Machine-learning estimates for known or invented materials:

ML-r2SCAN+rVV10 gives the Td-MoTe2–GeSe monolayer interface a work of separation without relaxation of 0.34 J/m².